ML-PBE0 gives HfS4Si (P6422) a static permittivity of 9.7. ML-r2SCAN predicts that crystalline Co3Mo deposited on a-Al2O3 (remark: a learned potential made the glass) has a unrelaxed work of separation of 1.94 J/m².